Estimates, from a fitted model

# ML-estimated shear modulus G [GPa]; ML-estimated bulk modulus [gigapascals]; ML-estimated Debye temperature [K]
Tm5Ni17Ge8 = 60 148 330
CsSrPO4 = 26.9 53 320
NaCoSe4 = 14.9 29.7 200
LiYZnMoO6 = 47.1 106 420
FeCoIr = 89 209 330
Sr6Sm2Ni2O9 = 55 107 370
CdTiNi2Bi2 = 39.1 90 250
NaLi2SiF7 = 23.2 43.2 440
Sb0.03Er0.97 = 28.3 46.5 190
Al2Er2O7Sr = 111 183 580
IrGe2 = 41.8 166 250
ZrAl3F13 = 64 88 590
K3Ba2H12C2N9 = 14.7 30.1 310
Cs2TiTeO6 = 31.1 54 300
Ba0.92Ni4Sb5.6Sn6.4 [Im-3] = 43.9 84 260
NaCuVGeO6 [C2/c, no. 15] = 38.6 73 440
Eu3Co2 = 13.3 27.9 150
AsGaO3 = 29.3 51 340
ZnIn2O4 = 62 168 430
TbMg3P3 = 42.7 63 410
Mg2Si0.49Sn0.5Bi0.006Sb0.004 = 39.6 48.0 430
CsLi2AlBr6 = 6.3 12.5 140
Cd2ClF = 14.0 37.6 180
Ni0.92Ce0.08 = 72 172 390
InPt = 49.4 138 230
Mg0.094Fe0.846O = 55 163 490
Cd2Ge = 25.9 59 230
Zn0.74Fe0.18Cu0.004Mg0.076Al1.99O4 = 102 211 750
Er4ZnCd = 29.9 58 200
La2Hf2SN4 = 78 134 360
Gd2Mn2S2O3 = 48.4 94 310
EuRbSb = 12.0 20.6 150